Machine-learning estimates, not calculations

Within ML-predicted HSE06 hybrid DFT, Hf on Ti's site next to Sr on Ti's site in tetragonal SrTiO3 (I4/mcm) (remark: shallow levels aren't counted) is found to have an ε(0/2+) − E_v of 0.56 eV.
Within ML-HSE06 hybrid DFT, the Al(C)–Ni(i) center in diamond (carbon) (remark: shallow levels aren't counted) is found to have an ε(1−/0) − E_v of 3.54 eV.